Rough figures, taken from calculations and perturbed at random

cubic Sc2O3 (Ia-3), F_O-V_Sc complex; approximate HSE06; binding energy (positive if they attract) (between neutral defects): 3.89 eV
β-Ga2O3, Zn-on-Ga substitution directly beside a single Li interstitial; approximate HSE06; equilibrium binding energy at the host's own trapped hole's level: 0.04 eV
wurtzite AlN, nearest-neighbour pair of one Si atom in place of a host Al atom and the Si-on-Al substitution; approximate HSE06; pair binding energy (Si_Al(+1) + Si_Al(+1) → Si_Al–Si_Al(+2)): -0.85 eV
quartz-type GeO2, N_O-N_O complex; approximate HSE06; binding energy (positive if they attract) (N_O(0) + N_O(0) → N_O–N_O(0)): 1.23 eV
alpha-quartz SiO2 (P3221), O vacancy and F substituting for O side by side; approximate HSE06; energy released by the reaction F_O(+1) + v_O(0) → F_O–v_O(+1): 0.32 eV
crystalline InGaZnO4, with Ga and Zn ordered in rows, Hf_In-W_In complex; approximate HSE06 (remark: Hf_In–W_In(+4) may not be converged; W_In(+3) may not be converged); Fermi-level-dependent binding energy at the valence band's top: -0.35 eV
wurtzite GaN (P63mc), Mg at a site normally held by Ga directly beside one In atom in place of a host Ga atom; approximate HSE06 (remark: a level of In_Ga–Mg_Ga(0) may be missing); binding energy (positive if they attract) (Fermi level at the valence band's top): -0.15 eV
monoclinic HfO2, Ta in place of one Hf atom beside Al at a Hf site; approximate HSE06; energy released by the reaction Al_Hf(-1) + Ta_Hf(0) → Al_Hf–Ta_Hf(-1): 0.13 eV
zinc-blende CdTe, Cl at a site normally held by Te directly beside Ag on the Cd sublattice; approximate HSE06; binding energy of the neutral pair: 1.78 eV
molybdenite (MoS2) (P63/mmc), P_S-Ta_Mo pair; approximate HSE06; binding energy (positive if they attract) (P_S(-1) + Ta_Mo(-1) + h⁺ → P_S–Ta_Mo(-1)): -0.23 eV
Hf0.5Zr0.5O2 in hafnia's polar orthorhombic form, with Hf and Zr in alternate (001) planes, substitutional N on the O site with an empty O lattice site as its nearest neighbour; approximate HSE06 (remark: a level of N_O–v_O may be missing); pair binding energy at total charge -3: -0.02 eV
4H-SiC, nearest-neighbour pair of As occupying one Si site and the H_i defect; approximate HSE06; binding energy at E_F = mid-gap: 0.13 eV
bixbyite In2O3, F in place of one O atom paired with a F atom occupying an O site; approximate HSE06; binding energy for E_F pinned at the conduction band's bottom: -0.66 eV
diamond cubic Si (Fd-3m), In on Si's site next to Te on Si's site; approximate HSE06; charge-neutral pair binding energy: 2.26 eV
cubic GaP, O_P-Te_P complex; approximate HSE06 (remark: the host may rearrange around O_P–Te_P(0)); charge-neutral pair binding energy: 2.3 eV
wurtzite ZnO, N_O-S_O pair; approximate HSE06 (remark: N_O–S_O can rearrange into a lower defect); binding energy (positive if they attract) (between neutral defects): 0.05 eV
α-Al2O3, O vacancy beside substitutional N on the O sublattice; approximate HSE06 (remark: N_O(+4) may not be converged); pair binding energy for a Fermi level at the valence band's top: -1.44 eV
tungstenite (WS2) (P63/mmc), Nb at a W site paired with the W vacancy; approximate HSE06; fixed-charge binding energy (q = -1): -0.17 eV
BN (F-43m), C on B's site next to S on N's site; approximate HSE06 (remark: C_B–S_N(0) can rearrange into a lower defect; C_B–S_N can rearrange into a lower defect); binding energy (attraction positive) for C_B(-1) + S_N(+1) → C_B–S_N(0): 1.4 eV
rhombohedral LaAlO3 (R-3c), interstitial H next to a vacant La site; approximate HSE06 (remark: the host may rearrange around v_La–H_i(+2); a lower state of v_La–H_i(+2) may be missing); binding energy (positive if they attract) (Fermi level at the valence band's top): 1.87 eV
Si2N2O (Cmc21), single N atom replacing O and the B_Si substitutional defect side by side; approximate HSE06; charge-conserving binding energy for B_Si(0) + N_O(+1) → B_Si–N_O(+1): 1.35 eV
hexagonal La2O3 (P-3m1), nearest-neighbor pair of N at an O site and substitutional F on the O sublattice; approximate HSE06; binding energy for F_O(+1) + N_O(-1) → F_O–N_O(0): -0.07 eV
hafnon, HfSiO4, Al_Si-N_O pair; approximate HSE06 (remark: the host may rearrange around Al_Si–N_O(+2)); pair binding energy at total charge +2: 2.84 eV
zinc-blende GaAs, Ga in place of one As atom next to a Sn_Ga substitution; approximate HSE06 (remark: Ga_As–Sn_Ga(+1) can rearrange into a lower defect); pair binding energy at total charge +1: 0.47 eV